Neural-network predictions for real and hypothetical materials

Task: estimate the ML-DFT (r2SCAN) result for Rh₄SbSc₃Te₃Zr in P3̄m1 (temperature: 300).
Answer: mean lattice thermal conductivity with one isotope of each element at 300 K by the Boltzmann equation in r2SCAN 6.3 W/(m K)

Q: What does ML-r²SCAN+rVV10 give for C6H15SSb in P31c?
A: The hole mass is 10.6 m_e.

Task: estimate the ML-r²SCAN with HSE06 band edges result for ZnTe(001) contacted by FeCo₂Si (remark: this method failed a lab check).
Answer: electron barrier 1.38 eV

Q: What does ML-r²SCAN+rVV10 with HSE06 band edges give for R-3m Bi2Te3(0001) on Pmc21 AlInN2(100) [wurtzite (11-20)]?
A: The valence offset (film less substrate) is 0.28 eV.

Q: What does ML-DD-r²SCANH with spin-orbit coupling give for ordered Hg₀.₂₅Zn₀.₇₅In₂Se₄ in P4̄m2?
A: The predicted band gap is 1.22 eV.

Q: What does ML-r²SCAN+rVV10 give for a Pd(111) contact to arsenene monolayer?
A: The unrelaxed work of separation is 2.00 J/m².

Q: What does ML-r²SCAN+rVV10 give for Ca₆Sb₂SeSn₃ in C2/m?
A: The energy of formation is -1.09 eV per atom.

Q: What does ML-DFT (r2SCAN) give for RuYZn in P1̄?
A: The bulk modulus is 107 GPa.

Task: estimate the ML-DFT (r2SCAN) result for AlN(0001) contacted by V₅Si₃.
Answer: interface energy 2.97 J/m²

Q: What does ML-DFT (r2SCAN) give for a neutral Zr-site vacancy in AlC₂Zr₃ in P6₃/mmc (Zr-rich growth conditions)?
A: The defect formation energy is 5.58 eV.

Task: estimate the ML-DFT (PBEsol) result for AmMgRuZn₂ in Pm3̄m.
Answer: bulk modulus 93 GPa

Task: estimate the ML-r²SCAN+rVV10 result for BaCoP in P4/nmm.
Answer: shear modulus 19.7 GPa

Q: What does ML-DFT (r2SCAN) give for Al₂ScTe in P4/mmm?
A: The plasma frequency is 5.67 eV.

Q: What does ML-DD-RSH-CAM give for a Gd dopant on a Sr site in BCaN₃Sr₂ in P4/mmm (remark: further charges may be stable; 4f levels left out)?
A: The transition level above valence band (+1/0) is 2.25 eV.

Task: estimate the ML-r²SCAN+U result for NdO₄Zr in I4₁22.
Answer: mean electron mass 2.38 electron masses

Q: What does ML-r²SCAN+rVV10 give for amorphous tantalum hafnium strontium oxide (Hf/(Ta+Hf+Sr) = 0.33, Sr/(Ta+Hf+Sr) = 0.27) (remark: a learned potential made the glass)?
A: The Young's modulus is 91 GPa.

Task: estimate the ML-DFT (r2SCAN) result for the (011̄1) surface of Hf₂NNaSe₂ in P3̄m1.
Answer: work function 3.07 eV

Q: What does ML-r²SCAN+U+rVV10 give for FeLiMgO₃ in I4̄?
A: The mean electron mass is 16.4 electron masses.

Task: estimate the ML-DFT (r2SCAN) result for BFMg₂P₂ in Pnma (remark: without LO-TO splitting).
Answer: top optical phonon 1013 cm⁻¹

Q: What does ML-DFT (r2SCAN) give for AlAs(110) contacted by Ti₅Ge₃?
A: The interface energy is 0.86 J/m².

Task: estimate the ML-r²SCAN+rVV10 result for Ti(0001) on top of MgTiO₃(101̄4) (remark: this method failed a lab check).
Answer: work of separation 2.70 J/m²

Task: estimate the ML-DFT (r2SCAN) result for the (101) surface of CF₂NaO₃Y in Pnma (from the bulk band edges).
Answer: ionization potential 6.92 eV

Q: What does ML-DFT (r2SCAN) give for Hf₂Pd₄Sb₄Zr in I4̄2m (remark: without LO-TO splitting)?
A: The top optical phonon is 211 cm⁻¹.

Task: estimate the ML-DFT (r2SCAN) result for InSe₆Y₃ in Ia3̄.
Answer: electronic permittivity 7.35